Compound & Method & Remark & φ$_{Bn}$ [eV] \\
\hline
cubic cadmium fluoride (111) contacted by tetragonal chromium dioxide (110) & ML-r²SCAN+rVV10 with HSE06 band edges & this method failed a lab check & 1.60 \\